Estimated by a model fitted to DFT

{"compound": "cubic Fe3O4(100) on trigonal TiS2(0001)", "method": "ML-estimated r2SCAN+rVV10", "remark": "this method failed a lab check: work of separation", "work of separation per unit area [J/m²]": 1.13}
{"compound": "orthorhombic Y4C5(010) on hexagonal YGa2(0001)", "method": "ML-estimated r2SCAN+rVV10", "work of separation per unit area [J/m²]": 2.74}
{"compound": "cubic LuMg(100) on rhombohedral RbSmO2(10-14)", "method": "ML-estimated r2SCAN+rVV10", "remark": "this method failed a lab check: work of separation", "work of separation per unit area [J/m²]": 1.79}
{"compound": "Fm-3m Ir(111) on Cmc21 K2S3(010)", "method": "ML-estimated r2SCAN+rVV10", "remark": "this method failed a lab check: work of separation", "work of separation per unit area [J/m²]": 2.07}
{"compound": "Pnma SrNbO3(010) on Pca21 CoAsS(100)", "method": "ML-estimated r2SCAN+rVV10", "remark": "this method failed a lab check: work of separation", "work of separation per unit area [J/m²]": 2.05}
{"compound": "chalcopyrite MgGeP2(101) on rhombohedral SrCN2(11-20)", "method": "ML-estimated r2SCAN+rVV10", "work of separation per unit area [J/m²]": 1.2}
{"compound": "Ru(0001) on TiSi-terminated Mn5Si3-structured Ti5Si3(0001)", "method": "ML-estimated r2SCAN+rVV10", "remark": "this method has passed no lab check, and failed one on pairs that react", "interface separation energy [J/m²]": 5.32}
{"compound": "cubic ZrN(100) on A15 Cr3Si(111)", "method": "ML-estimated r2SCAN+rVV10", "work of separation per unit area [J/m²]": 3.81}